Ba3Te2Se in Cmc2_1 by ML-HSE06 hybrid DFT -> estimated energy band gap 2.5 eV
WNbKO6 in Ima2 by ML-HSE06 hybrid DFT -> estimated energy band gap 4.6 eV
GaAgO2 in Pna2_1 by ML-DD-r²SCANH with spin-orbit coupling -> estimated energy band gap 2.5 eV
ordered Sc0.25Al0.75N in P-1 by ML-HSE06 hybrid DFT -> estimated energy band gap 4.5 eV